Estimates, from a fitted model

For each compound: ML-estimated band gap [electronvolts]; ML-estimated Young's modulus [GPa]; ML-estimated volume per atom [Å³]; ML-estimated Vickers hardness H_V [GPa]; ML-estimated compression modulus [GPa]
O2H8TeBr6: 2.85, 13.7, 18.32, 0.63, 11.3
RbZn2FeBr2O3: 3.05, 36.9, 21.9, 2.45, 29.3
Rb3Dy10Ag9S21: 2.29, 71, 23.2, 2.24, 58
NaGeSb: 0.57, 41.9, 27.6, 1.99, 30.9
La2CoTiO5.5Te0.5: 0.98, 151, 13.62, 7.1, 129
CoS3As: 1.48, 56, 19.11, 2.29, 32.1
VGeSe4 (P-6m2): 0.69, 44.3, 22.7, 2.37, 32.7
Cs0.5Tl0.5PbI3: 2.17, 17.1, 43.0, 0.432, 12.2